Read every value below as a machine-learned estimate of what the stated method would give, not as a calculation or measurement. Some random noise has been added.

This section concerns In on a host lattice site at the plane of contact between Ti2In5 and SiGe (001) (remark: an idealized interface), whose interface segregation energy (lowest-energy interface site minus semiconductor bulk site) in ML-predicted r²SCAN is -1.6 eV.
At the ML-predicted HSE06 level, the binding energy (positive if they attract) (between neutral defects) for substitutional chlorine complexed with the zirconium interstitial (Cl_Ge–Zrᵢ) in Ge is 2.4 eV.
In this work, the attachment energy (one extra neutral interstitial joining a neutral cluster, positive if bound) for diamond cubic Si (Fd$\bar{3}$m) containing an interstitial H atom attached to a complex of one vacancy and one Sn on adjoining lattice sites at the ML-predicted HSE06 level is 2.21 eV.
At the ML-predicted r²SCAN level, the relaxed adhesion energy (work per area to split the interface, minimized over which surface keeps the impurity) for YF3 (111) (β-YF3 type) coated with Pb (111), with 4.2 atoms/nm² of N at the boundary (remark: not checked against measurements) is 0.8 J/m^2.
Using ML-predicted r²SCAN, we find that the dopant segregation energy for the C_i defect at the interface that Si (110) forms with Mo3Ge (remark: an idealized interface) is -1.79 eV.
For reference, the ML-predicted r²SCAN interface segregation energy (lowest-energy interface site minus semiconductor bulk site) for a single Zr interstitial sitting between the Pb film and the Si (110) surface (remark: an idealized interface) is about -2.11 eV.
Property: segregation energy; system: a single In atom replacing Si at the interface of Si (001) with an overlayer of NbGe2 (remark: an idealized interface); ML-predicted r²SCAN value: -1.3 eV.
For an interstitial Cu atom held at the SnV complex in diamond-cubic germanium, we find the ML-predicted HSE06 interstitial binding energy (relative to the existing neutral cluster and a distant neutral interstitial, positive if bound) to be about 2.8 eV.
For the zirconium–aluminum complex (Zr(Si)–Al(Si)) in zinc-blende Si0.5Ge0.5 (an ordered alloy), ML-predicted HSE06 gives the binding energy (isolated defects minus complex) for neutral defects as about 0.0 eV.
The ML-predicted HSE06 value of the binding energy (positive = bound) for neutral defects for a Nb substitutional on Ge adjacent to interstitial vanadium in zinc blende SiGe (ordered alloy structure) is 1.40 eV.
ML-predicted r2SCAN+rVV10 | the Al (111)/MoSi2 (001) (molybdenum disilicide type) interface after the addition of N at 6.1 atoms per nm² (remark: this method has passed no lab check, and failed one on pairs that react) | impurity-modified work of separation | about 2.4 J/m^2
Next is interstitial N where Re meets SiGe (110) (remark: an idealized interface), where ML-predicted r²SCAN puts the best-site segregation energy at -1.72 eV.
With the ML-predicted HSE06 functional, the binding energy E_b (energy cost of separating the pair) for neutral pair from neutral constituents for Be on Ge's site next to Zn on Ge's site in zinc-blende SiGe (F-43m, an ordered alloy) works out to 0.3 eV.
The separation energy per unit area (after relaxation, impurity kept on the side that minimizes the energy) for a film of Ru (0001) on Zr-ended CaZrO3 (010) (orthorhombic perovskite type) with N impurities at 4.2e14 cm⁻² at the interface (remark: this method failed a lab check: a work of adhesion's change between two substrates), according to ML-predicted r2SCAN+rVV10, is about 1.11 J/m^2.
